Output of a DFT surrogate (not first-principles results)

1. orthorhombic Pd13Tl3 [Amm2]: ML-DFT (r2SCAN) ΔEf -0.1 eV atom⁻¹
2. orthorhombic Ti2VP2O10 [Pnc2]: ML-r2SCAN+U ΔEf -2.8 eV atom⁻¹
3. cubic RhCuAl2 [Fm-3m]: ML-r2SCAN+rVV10 ΔEf -0.7 eV atom⁻¹
4. rhombohedral RhAu7Al6 [R3m]: ML-DFT (r2SCAN) ΔEf -0.4 eV atom⁻¹
5. orthorhombic Hf9Ti6Ga2P6N2 [Pmma]: ML-DFT (r2SCAN) ΔEf -1.2 eV atom⁻¹
6. tetragonal PtAgCuSn2 [I-4m2]: ML-DFT (r2SCAN) ΔEf -0.1 eV atom⁻¹
7. Nb2Au2C [P-3m1]: ML-DFT (r2SCAN) ΔEf -0.4 eV atom⁻¹
8. rhombohedral Ca4MgAl10C10 [R3m]: ML-DFT (r2SCAN) ΔEf -0.3 eV atom⁻¹